Estimates, from a fitted model

Columns: ML-estimated bandgap [eV]; ML-estimated dielectric constant; ML-estimated atomic volume [Å^3]; ML-estimated enthalpy of formation [eV atom⁻¹]; ML-estimated melting point [K]
nickel bismuth oxide Ni4Bi2O9 1.28 13 11.07 -1.18 1530
GaSb0.16As0.84 1.01 14 23.6 -0.37 1298
Dy4Te3Se4 (C2/m) 0.99 18 28.7 -1.76 1686
Al0.28In0.008Sn0.032Ga0.68N 3.63 10 11.37 -0.92 2089
As0.2DyO4Ta0.8 4.81 17 12.39 -3.40 2076
K2Tb2Sb2Se9 1.39 18 28.4 -1.12 1042
K3TaSe3S 2.69 7.4 31.9 -1.31 1028
Dy2Ru2O7 (dysprosium ruthenate) 0.66 17 11.89 -2.50 2031
Nb2AgGeS10 1.77 10 22.5 -0.62 1002
ZrGeS0.8O3.2 4.07 14 13.15 -2.54 1661
Sr5I3NO12 3.37 9 16.81 -1.90 1250
Te0.94MoSe1.06 1.19 16 22.3 -0.54 1442
BeS0.04Se0.96 3.91 7.5 17.01 -0.95 2106
Cs2TiAg2Se4 2.02 9 30.2 -1.02 1187
BaSe0.2S1.8 2.46 10 29.0 -1.72 1353
Zr1.98Hf0.02SN2 2.87 22 14.41 -1.96 2503